# Output of a DFT surrogate (not simulated directly)

Crystal, Functional, Remark, Valence band step from the second layer to the first layer [eV]
interface of GaSb0.5625As0.4375 with Ga0.1875Al0.8125As (substrate: InP(001)), ML-HSE06 with spin–orbit coupling, this method failed a lab check, 0.77
interface of In0.8125Ga0.1875As0.0625P0.9375 with Al0.5625In0.4375As (substrate: InP(001)), ML-HSE06 with spin–orbit coupling, this method failed a lab check, -0.07
In0.6875Al0.25Ga0.0625P/In0.6875Al0.3125As on In0.9375Ga0.0625P(110), ML-HSE06 with spin–orbit coupling, this method failed a lab check, -0.47
interface of GaSb0.5625As0.4375 with GaSb0.875P0.125 (substrate: Cd0.0625Mg0.9375Se(110)), ML-HSE06 with spin–orbit coupling, this method failed a lab check, -0.20
interface of Cd0.6875Zn0.3125Se with Cd0.5Hg0.5S (substrate: In0.5Ga0.5As(110)), ML-HSE06 with spin–orbit coupling, this method failed a lab check, 0.23
In0.0625Al0.0625Ga0.875As0.625P0.3125Sb0.0625/Si0.6875Ge0.1875Sn0.125 on Si(110), ML-HSE06 with spin–orbit coupling, this method failed a lab check, -0.20
In0.0625Ga0.9375P/Hg0.5625Mg0.4375S on GaAs(001), ML-HSE06 with spin–orbit coupling, this method failed a lab check, 0.86
interface of In0.625Al0.0625Ga0.3125P with Mg0.375Zn0.625Se (substrate: Si(001)), ML-HSE06 with spin–orbit coupling, this method failed a lab check, 0.74
interface of InAs with Mg0.875Cd0.125Se (substrate: InP(001)), ML-HSE06 with spin–orbit coupling, this method failed a lab check, 1.74
interface of InP with Mg0.5625Zn0.4375Te (substrate: InP(110)), ML-HSE06 with spin–orbit coupling, this method failed a lab check, -0.26
In0.125Al0.3125Ga0.5625N/In0.25Ga0.75N on In0.25Al0.75N(10−10), ML-HSE06 with spin–orbit coupling, this method failed a lab check, -0.34
interface of GaAs with GaP (substrate: GaAs(001)), ML-HSE06 with spin–orbit coupling, this method failed a lab check, 0.28